Surrogate-model predictions

{"formula": "F-43m TiPtSn(110) on Fm-3m Cs2GeF6(111)", "xc": "ML-predicted r2SCAN+rVV10", "ideal work of separation (W_sep) [J/m2]": 0.5}
{"formula": "NiSi₂(111) on a Pt₂Ge(10-11) substrate", "xc": "ML-predicted r2SCAN+rVV10", "ideal work of separation (W_sep) [J/m2]": 3}
{"formula": "TaBO₄(110) on a TlBiS₂(10-14) substrate", "xc": "ML-predicted r2SCAN+rVV10", "ideal work of separation (W_sep) [J/m2]": 0.4}
{"formula": "CaGa₄O₇(20-1) on a Sn₂S₃(001) substrate", "xc": "ML-predicted r2SCAN+rVV10", "ideal work of separation (W_sep) [J/m2]": 0.5}
{"formula": "GdVO₄(110) on a CsHgF₃(100) substrate", "xc": "ML-predicted r2SCAN+rVV10", "ideal work of separation (W_sep) [J/m2]": 1}
{"formula": "Pt₆Si₅(001) on a PrCd(111) substrate", "xc": "ML-predicted r2SCAN+rVV10", "ideal work of separation (W_sep) [J/m2]": 3}
{"formula": "Fm-3m TiN(100) on Cmcm HfGe2(010)", "xc": "ML-predicted r2SCAN+rVV10", "ideal work of separation (W_sep) [J/m2]": 1.6}
{"formula": "CoSi(100) on a Ca₂Sn(100) substrate", "xc": "ML-predicted r2SCAN+rVV10", "remark": "this method failed a lab check: work of separation", "ideal work of separation (W_sep) [J/m2]": 1.7}